crystal & symmetry & case & functional & result \\
\hline
Zr$_7$C$_2$ & #143 & - & ML-r2SCAN & formation energy -0.43 eV per atom \\
LuCoO$_3$ (lutetium cobaltite) & #62 & point defect V$_{\mathrm{O}}^{×}$, O-rich regime & ML-r2SCAN+rVV10 & formation energy 4.06 eV \\